Surrogate-model predictions for real and hypothetical materials.

a Zn$_{0.1875}$Cd$_{0.8125}$Se/In$_{0.875}$Ga$_{0.125}$As heterostructure, coherently strained to (001)-oriented InP was studied in ML-HSE06 + spin-orbit coupling (remark: this method failed a lab check), where its hole barrier from the first layer into the second equals -0.84 eV. Within ML-r²SCAN+rVV10, a dilute Fe solute in Sb (R-3m) is found to have a heat of solution from its element of 1.74 eV. Within ML-r²SCAN+rVV10, the (110) surface plane of In$_{2}$SiTe (I-42d) is found to have an ionization energy of 4.99 eV. Within ML-r²SCAN with HSE06 band edges, a vanadium antisite on the K site in VKO$_{2}$Cl$_{2}$ (P2$_{1}$) (defect formation energy minimized over growth conditions) (remark: further charges may be stable) is found to have a formation energy with Fermi level in mid gap of 0.72 eV. Li$_{\mathrm{Mg}}$ in MgCuAgSiS$_{4}$ (I-4) was studied in ML-HSE06 (remark: further charges may be stable), where its transition level above valence band (0/-1) equals 0.23 eV. V$_{4}$In$_{2}$MnCo$_{2}$O$_{16}$ (C2/m) was studied in ML-r²SCAN+U, where its shear modulus equals 46.1 GPa. Within ML-r2SCAN, MnPtCu2 (I-4m2) is found to have a formation energy of -0.31 eV per atom. Within ML-HSE06, S$_{\mathrm{i}}$ in Be$_{4}$P$_{6}$N$_{12}$S (I-43m) (remark: further charges may be stable) is found to have a transition level above valence band (0/-1) of 4.56 eV. monolayer PbI2 on Pd(111) was studied in ML-r²SCAN+rVV10 with HSE06 band edges (remark: this method failed a lab check), where its electron barrier equals 0.66 eV. the SrCl$_{2}$(111) [Fm-3m]/LaAlO$_{3}$(0001) [R-3c] interface was studied in ML-r²SCAN+rVV10 with HSE06 band edges, where its valence offset (film less substrate) equals -0.21 eV. Within ML-r²SCAN+rVV10 with HSE06 band edges, LiNbO$_{3}$(11-20) [R3c] covered by TiC(100) [Fm-3m] (remark: this method failed a lab check) is found to have an electron barrier of 1.35 eV. In0.6875Ga0.3125As/GaAs on GaAs(001) was studied in ML-HSE06 + spin-orbit coupling (remark: this method failed a lab check), where its hole barrier from the first layer into the second equals 0.26 eV.